compound & symmetry & method & remark & result \\
\hline
Ac$_{2}$CaPt$_{4}$Sb$_{3}$ & P$\bar{3}$m1, trigonal & ML-r2SCAN+rVV10 & - & ΔH$_{f}$ -1.1 eV/atom \\
K6La8Sc4Cu12S27 & P21 & ML-r²SCAN & - & bulk modulus B 57 GPa \\
CdGe2O5 & Cmcm & ML-HSE & without LO-TO splitting & top zone-centre optical mode 871 cm-1 \\
K4BaGeSeO8 & Cmcm & ML-r²SCAN & - & electron effective mass 0.6 m0 \\
Na$_{2}$SrU$_{2}$O$_{7}$ & I4/mmm, tetragonal & ML-r2SCAN+U & - & ΔH$_{f}$ -3.1 eV/atom \\
Pt$_{2}$Al$_{9}$ & P2$_{1}$/c, monoclinic & ML-r²SCAN & - & unscreened plasma frequency 3.8 eV \\
Nb$_{6}$Si$_{6}$RuRhS$_{6}$ & P6$_{3}$22, hexagonal & ML-HSE & - & estimated band gap 0.0 eV \\
a-Al$_{0.6}$Nb$_{0.4}$O$_{1.9}$/InP & - & ML-r2SCAN with hybrid band edges & a learned potential made the glass; this method failed a lab check & electron tunneling barrier 1.9 eV \\